Formula  Symmetry  Theory  Poisson ratio
K3La6Al2P3O24  P4/mbm  ML-DFT-r2SCAN  0.30
Mn3Al4Sn6Pt3  Cmcm  ML-DFT-r2SCAN  0.29
Ir5Ti4  I4/mmm  ML-DFT-r2SCAN  0.33
Ti3VGe2  P4/mmm  ML-DFT-r2SCAN  0.28
Zr3TaRu4  R-3m  ML-DFT-r2SCAN  0.33
MgPtCuY  I-4m2  ML-DFT-r2SCAN  0.37
Ca3Zn2Si4  C2/m  ML-DFT-r2SCAN  0.20
La6MgSi2  P-62m  ML-DFT-r2SCAN  0.29
Rh3In2Al  P2/m  ML-DFT-r2SCAN  0.31
LaHf2Ni3  P4/mmm  ML-DFT-r2SCAN  0.34
NdAuTe  P4/nmm  ML-DFT-r2SCAN  0.37
Ti7Al2Zn7Ni7Ag8  C2  ML-DFT-r2SCAN  0.36
Re2Co3Al  Cmmm  ML-DFT-r2SCAN  0.28
HfTiNbAu  P4mm  ML-DFT-r2SCAN  0.37
YZr4Zn  P4/mmm  ML-DFT-r2SCAN  0.31
MgZn4Co4BRh2  Cmmm  ML-DFT-r2SCAN  0.30
BaAlZnGaAg4  Cmmm  ML-DFT-r2SCAN  0.34
Sc4PdCu2In  R-3m  ML-DFT-r2SCAN  0.33
Ca2PaVO6  P-1  ML-r2SCAN+U  0.32
Ba16Ga8Ge7Pt  C2/m  ML-DFT-r2SCAN  0.25
HfMn2  P63/mmc  ML-DFT-r2SCAN  0.13
Sc5HfN4  C2/m  ML-DFT-r2SCAN  0.21
La8IrTe4S3  R-3m  ML-r2SCAN+rVV10  0.28
La5Sc4NbAlCu  Imma  ML-DFT-r2SCAN  0.30
Sc5MoCo4  P4/mmm  ML-DFT-r2SCAN  0.26
Ni4Al  Pm-3m  ML-DFT-r2SCAN  0.29
Zr6Al2N  Fm-3m  ML-DFT-r2SCAN  0.36
Ca2Cu3ZnMn2Se8  Cm  ML-DFT-r2SCAN  0.36
Ni2FeV3O11  P-1  ML-r2SCAN+U  0.32
Ti4V3Zn35Pb21  I-4m2  ML-DFT-r2SCAN  0.31
CuAuMn  P-6m2  ML-DFT-r2SCAN  0.37
Cu3VCo2  Cmcm  ML-DFT-r2SCAN  0.32